Estimates from a network trained on simulations for possibly hypothetical materials:

ML-RPBE run on Ge7Mg3 in No. 65, (010) surface plane finished: E_ads(N) from RPBE = 0.37 eV
ML-r²SCAN+rVV10 run on AgBiO6Ti2 in No. 26 finished: incompressibility = 121 GPa
ML-r2SCAN meta-GGA run on (Ac,Ga)Ox-inserted amorphous SiO2/HfO2 (inserted cations: 50% Ac, 50% Ga) (remark: a learned potential made the glass; this method failed a lab check; the HfO2 is largely crystalline) finished: ΔVth = -0.366 V
ML-r2SCAN meta-GGA run on AlGe2Ni3 in No. 164 finished: ΔHf = -0.29 eV atom⁻¹
ML-r2SCAN meta-GGA run on Mg7Pd in No. 187 finished: estimated band gap Eg = 0.00 eV
ML-HSE06 hybrid DFT run on CaF8SrZr in No. 15 finished: ΔHf = -3.89 eV atom⁻¹
ML-r²SCAN+U run on NbO6Sc2Zr in No. 1 finished: incompressibility = 188 GPa
ML-r2SCAN meta-GGA run on B12Co8Mg5Ru3W2 in No. 187, (30-31) surface plane finished: surface energy = 2.36 J/m2